Surrogate-model predictions

The Re_Hf-H_i complex in polar orthorhombic HfO2 (Pca21) was studied in ML-estimated HSE06, where its binding energy of the pair in charge state -1 equals 0.41 eV.
The interstitial Cl atom with charge -1 in silicon was studied in ML-estimated r2SCAN, where its migration barrier equals 1.2 eV.
Within ML-HSE06, C substituting for O with a single Sc atom replacing Si as its nearest neighbour in alpha-quartz SiO2 (P3221) (remark: shallow levels aren't counted) is found to have a transition level above valence band (-2/-3) of 6.14 eV.